Values estimated by a neural network for possibly hypothetical materials (not first-principles results):

With ML-r2SCAN+rVV10, we obtain for AgTcO4(112) grown on Ge2Sb2Te5(0001) a d_min (film–substrate) of 2.96 Å.